Values estimated by a neural network for real and hypothetical materials (not calculations):

ML-hybrid DFT (HSE06) run on CaLuF5(101) surface in C2/c, from the bulk band edges finished: ionization potential = 9.85 eV
ML-hybrid DFT (HSE06) run on Cs4Hf5O12(10-13) surface in P-3m1, from the bulk band edges finished: ionization potential = 5.54 eV